Within ML-r2SCAN, the interchange of one Mg atom and one Si atom in Mg1 Si2 Zr1 in P4/nmm (charge: 0) is found to have an E_f (close antisite pair) of 1.70 eV.

Cu1 Na3 Te2 in P-4m2 was studied in ML-HSE06, where its estimated band-gap energy equals 1.85 eV.